Output of a DFT surrogate.

rhombohedral ZnBeS₂ (R3m)
functional: ML-r2SCAN meta-GGA
vibrational free energy at 1000 K: -256 meV/atom

orthorhombic InAl₂N₃ (Cmc2₁)
functional: ML-r2SCAN meta-GGA
vibrational free energy at 1000 K: -139 meV/atom

monoclinic LaCuPoS (P2₁/c)
functional: ML-r2SCAN meta-GGA
vibrational free energy at 1000 K: -473 meV/atom

orthorhombic PdAsP (Aea2)
functional: ML-r2SCAN meta-GGA
vibrational free energy at 1000 K: -323 meV/atom